Learned estimates of DFT results:

We ran ML-r²SCAN on Zn vacancy in ZnO (space group F-43m) (remark: further charges may be stable) and found that its trap level Et − Ev (−1/0) is 0.7 eV.
When Mg_S in orthorhombic ZnNa₂S₂ (space group Ibam, No. 72) is calculated with ML-r²SCAN with HSE06 band edges (remark: further charges may be stable), the trap level Et − Ev (−1/0) is 3.0 eV.
We ran ML-r²SCAN with HSE06 band edges on interstitial H in CuAlSeS (space group I212121) (remark: further charges may be stable) and found that its trap level Et − Ev (−1/0) is 1.3 eV.
When C_As in orthorhombic Cd₂MgAs₂ (space group Ibca, No. 73) is calculated with ML-HSE06 (remark: further charges may be stable), the trap level Et − Ev (−1/0) is 0.0 eV.
When Pt_Ta in monoclinic Ta₂O₅ (space group C2/c, No. 15) is calculated with ML-HSE06 (remark: further charges may be stable), the trap level Et − Ev (−1/0) is 1.3 eV.
We ran ML-HSE06 on Sn_S in monoclinic ZrSc₂Cs₂S₆ (space group C2/m, No. 12) (remark: further charges may be stable) and found that its trap level Et − Ev (−1/0) is 1.8 eV.
When N_S in tetragonal CuBS₂ (space group I4̄2d, No. 122) is calculated with ML-HSE06 (remark: further charges may be stable), the trap level Et − Ev (−1/0) is 0.3 eV.
When Ag_Cd in orthorhombic CdSbS₂Cl (space group Pnma, No. 62) is calculated with ML-HSE06 (remark: further charges may be stable), the trap level Et − Ev (−1/0) is 0.3 eV.
When F_Se in orthorhombic Mg₄Se₃S (space group Pmn2₁, No. 31) is calculated with ML-HSE06 (remark: further charges may be stable), the trap level Et − Ev (−1/0) is 3.4 eV.
We ran ML-r²SCAN with HSE06 band edges on Se_O in β-MnB₄O₇ (remark: further charges may be stable) and found that its trap level Et − Ev (−1/0) is 5.6 eV.
We ran ML-DD-RSH-CAM on Br_Se in monoclinic Si₂SeS₃ (space group Cm, No. 8) (remark: further charges may be stable) and found that its trap level Et − Ev (−1/0) is 3.3 eV.
When B_O in trigonal AlScTeO₆ (space group P3̄1c, No. 163) is calculated with ML-r²SCAN with HSE06 band edges (remark: further charges may be stable), the trap level Et − Ev (−1/0) is 3.9 eV.
When N on B's site in ScGa4B2N7 (space group R3c) is calculated with ML-DD-RSH-CAM (remark: further charges may be stable), the trap level Et − Ev (−1/0) is 3.5 eV.
We ran ML-HSE06 on Mg_In in cubic Al₃InAs₄ (space group P4̄3m, No. 215) (remark: further charges may be stable) and found that its trap level Et − Ev (−1/0) is 0.1 eV.
We ran ML-DD-RSH-CAM on Nd_Ca in tetragonal CuCaOF (space group P4/nmm, No. 129) (remark: further charges may be stable; 4f levels left out) and found that its trap level Et − Ev (−1/0) is 3.9 eV.
We ran ML-DD-RSH-CAM on Ta vacancy in Ba3Ta6Si4O26 (space group P-62m) (remark: further charges may be stable) and found that its trap level Et − Ev (−1/0) is 3.0 eV.
When Mg_Al in rhombohedral Al₂O₃ (space group R3̄c, No. 167) is calculated with ML-r²SCAN (remark: further charges may be stable), the trap level Et − Ev (−1/0) is 1.3 eV.
We ran ML-HSE06 on P_Se in cubic PbSe (space group Fm3̄m, No. 225) (remark: further charges may be stable) and found that its trap level Et − Ev (−1/0) is 0.0 eV.
We ran ML-r²SCAN with HSE06 band edges on Al vacancy in BeAl2S4 (space group Pnma) (remark: further charges may be stable) and found that its trap level Et − Ev (−1/0) is 1.3 eV.
When O_As in sperrylite (PtAs₂) is calculated with ML-HSE06 (remark: further charges may be stable), the trap level Et − Ev (−1/0) is 0.5 eV.
We ran ML-r²SCAN with HSE06 band edges on V_Na in rhombohedral NaHf₂Sb₃S₁₂ (space group R3̄c, No. 167) (remark: further charges may be stable) and found that its trap level Et − Ev (−1/0) is 0.4 eV.
We ran ML-HSE06 on Cl on O's site in Ag6As4O9 (space group P1) (remark: further charges may be stable) and found that its trap level Et − Ev (−1/0) is 1.5 eV.
We ran ML-r²SCAN+rVV10 with HSE06 band edges on Sbᵢ in cubic InGa₃Sb₄ (space group P4̄3m, No. 215) (remark: further charges may be stable) and found that its trap level Et − Ev (−1/0) is 0.5 eV.
We ran ML-HSE06 on Br_Se in triclinic Rb₃GeNSe₇ (space group P1̄, No. 2) (remark: further charges may be stable) and found that its trap level Et − Ev (−1/0) is 1.2 eV.
When C_S in orthorhombic SnCdCu₂Se₂S₂ (space group Fmm2, No. 42) is calculated with ML-r²SCAN with HSE06 band edges (remark: further charges may be stable), the trap level Et − Ev (−1/0) is 0.4 eV.
We ran ML-r²SCAN+rVV10 with HSE06 band edges on N_Bi in cubic Bi₄Cu₃La₃ (space group I4̄3d, No. 220) (remark: further charges may be stable) and found that its trap level Et − Ev (−1/0) is 0.3 eV.
We ran ML-r²SCAN with HSE06 band edges on V_N in monoclinic Sn₇BaN₁₀ (space group P2₁, No. 4) (remark: further charges may be stable) and found that its trap level Et − Ev (−1/0) is 1.7 eV.
We ran ML-r²SCAN with HSE06 band edges on Au_Bi in orthorhombic Bi₄Sr₁₂AsN₃ (space group I222, No. 23) (remark: further charges may be stable) and found that its trap level Et − Ev (−1/0) is 1.0 eV.
We ran ML-r²SCAN+rVV10 with HSE06 band edges on N on O's site in TlNbOI4 (space group C2) (remark: further charges may be stable) and found that its trap level Et − Ev (−1/0) is 0.2 eV.
When Ni_Co in orthorhombic Co₂SrO₄ (space group Pnma, No. 62) is calculated with ML-r²SCAN with HSE06 band edges (remark: further charges may be stable), the trap level Et − Ev (−1/0) is 1.8 eV.
We ran ML-HSE06 on Nb_Hf in hexagonal Hf₂N₂Se (space group P6₃/mmc, No. 194) (remark: further charges may be stable) and found that its trap level Et − Ev (−1/0) is 1.7 eV.
We ran ML-HSE06 on V_Zn in cubic BeZn₃Se₄ (space group P4̄3m, No. 215) (remark: further charges may be stable) and found that its trap level Et − Ev (−1/0) is 0.7 eV.